| Crystal | Space group | Theory | Electronic contribution to the dielectric constant |
|---|---|---|---|
| potassium tetrabromoindate (KInBr4) | P2/c | ML-r2SCAN and r2SCAN+rVV10 | 3.15 |